Crystal & Space group & Case & Theory & Close anti-site pair energy [eV] \\
\hline
tetragonal Al1 Cu1 Se4 Sn1 & I-4, #82 & (Se_Sn + Sn_Se) defect complex, charge: 0 & ML-r2SCAN+rVV10 & 3.35 \\
orthorhombic As3 La2 Sc1 Y2 & Cmmm, #65 & (As_La + La_As) defect complex, charge: 0 & ML-r²SCAN & 4.26 \\
trigonal Al3 Pt2 & P-3m1, #164 & (Al_Pt + Pt_Al) defect complex, charge: 0 & ML-r²SCAN & 2.84 \\
CaSn(LaO3)2 & R-3 & Ca and Sn on each other's sites, charge: 0 & ML-r²SCAN & 1.72 \\